We used a machine-learned model to estimate what the named method would give for every value below; these are not calculations or measurements. Some random noise has been added.

Based on ML-predicted DFT-HSE06, the association energy for neutral pair from neutral constituents (positive if bound) for the Oᵢ-Znᵢ complex in Ge is estimated at about 1.13 eV.
Density functional theory with ML-predicted DFT-HSE06 puts the complex binding energy for neutral pair from neutral constituents (positive = bound) for a cadmium atom occupying a germanium lattice site complexed with an interstitial manganese atom in zinc-blende SiGe (ordered alloy) at about 1.7 eV.
For the binding energy (positive if they attract) (between neutral defects) for substitutional Zr complexed with a Zr interstitial defect ($\mathrm{Zr_{Si}}$–$\mathrm{Zr_{i}}$) in silicon, the ML-predicted DFT-HSE06 value is about 1.6 eV.
If ML-predicted DFT-HSE06 is used for a single copper interstitial added to the dopant-decorated vacancy SV in Ge (remark: all defects neutral), the resulting incremental interstitial binding energy is 2.8 eV.
The ML-predicted DFT-HSE06 number for the binding energy E_b (isolated defects minus complex) for neutral defects of a pair made of nitrogen on a lattice site and interstitial nickel in diamond cubic silicon (Fd-3m) is 1.4 eV.
The ML-predicted DFT-HSE06 number for the attachment energy (one extra neutral interstitial joining a neutral cluster, positive if bound) of a monovacancy with one B substituted in its first shell in Si after capturing one cobalt atom in an interstitial position is 3.85 eV.
Within the ML-predicted DFT-HSE06 approximation, the complex binding energy for neutral defects (energy released on pairing) for a Ca substitutional on Si neighboring an interstitial Al atom in zinc-blende SiGe (compositionally ordered alloy) takes the value 2.6 eV.
For the association energy (neutral defects, isolated defects minus complex) for Cd on Ge's site next to In on Ge's site in diamond-cubic Ge (Fd-3m), the ML-predicted DFT-HSE06 value is 0.7 eV.
The short answer is that the ML-predicted DFT-HSE06 binding energy (positive if they attract) (between neutral defects) for carbon in an interstitial position paired with substitutional scandium (C_i–Sc_Si) in diamond cubic Si is 2.7 eV.
Within the ML-predicted DFT-HSE06 approximation, the binding energy of the complex for neutral defects (positive = bound) for a nearest-neighbor Al_i–Ge_Si pair in diamond cubic silicon takes the value 0.4 eV.
